Machine-learning estimates for materials that may not exist

With ML-HSE, we obtain for the F self-interstitial in CdPoF6 in No. 148 (remark: further charges may be stable) a transition level above valence band (+1/0) of 0.66 eV.
Calculations on O-site N in post-aragonite BaCO3 with ML-r2SCAN with HSE06 band edges (remark: further charges may be stable) yield a transition level above valence band (+1/0) of 0.60 eV.
Calculations on Co on Zn's site in ZnWO4 in P2/c with ML-HSE (remark: further charges may be stable) yield a transition level above valence band (+1/0) of 1.48 eV.
With ML-HSE, we obtain for S-site P in RuTeS in No. 61 (remark: further charges may be stable) a transition level above valence band (+1/0) of 0.34 eV.
With ML-HSE, we obtain for Ca-site Cr in Bi2CaO4 in No. 15 (remark: further charges may be stable) a transition level above valence band (+1/0) of 2.95 eV.
With ML-HSE, we obtain for O-site N in WZn2O4 in No. 15 (remark: further charges may be stable) a transition level above valence band (+1/0) of 0.06 eV.
With ML-HSE, we obtain for S-site Br in ZrCaS3 in No. 62 (remark: further charges may be stable) a transition level above valence band (+1/0) of 2.05 eV.
Calculations on I on Se's site in Ag2PSe3 in P212121 with ML-DD-RSH-CAM (remark: further charges may be stable) yield a transition level above valence band (+1/0) of 0.91 eV.